Values estimated by a neural network for real and hypothetical materials (not simulated directly)

ML-r2SCAN+rVV10 with HSE06 band edges run on Sb2Se3(100) contacted by TaN(10-11) (P-6m2) (remark: this method failed a lab check) finished: electron barrier = 0.5 eV
ML-r2SCAN+rVV10 with HSE06 band edges run on cubic HfO2(111) contacted by Tm(0001) (remark: this method failed a lab check; 4f levels left out) finished: electron barrier = 0.9 eV
ML-r2SCAN+rVV10 with HSE06 band edges run on SnO2(100) contacted by PtSn(10-11), fit 2 (remark: this method failed a lab check) finished: electron barrier = -0.2 eV
ML-r2SCAN+rVV10 with HSE06 band edges run on KBr(100) contacted by Hf(10-10) (remark: this method failed a lab check) finished: electron barrier = 0.9 eV